Estimated by a model fitted to DFT

estimated r²SCAN+rVV10 run on film of cubic spinel ZnAl2S4 (111) on trigonal La2O2S (0001) finished: work per unit area to separate the interface into two free surfaces = 1.33 J m⁻²
estimated r²SCAN+rVV10 run on film of cubic YIr2 (110) on antifluorite K2S (110) (remark: this method failed a lab check: work of separation) finished: work per unit area to separate the interface into two free surfaces = 1.33 J m⁻²
estimated r²SCAN+rVV10 run on film of hexagonal AlB2 (10-11) on hexagonal Co (10-10) finished: work per unit area to separate the interface into two free surfaces = 4.2 J m⁻²
estimated r²SCAN+rVV10 run on film of body-centered cubic Mo (100) on tetragonal AlGaAs2 (001) [zincblende (100)] (remark: this method failed a lab check: work of separation) finished: work per unit area to separate the interface into two free surfaces = 2.78 J m⁻²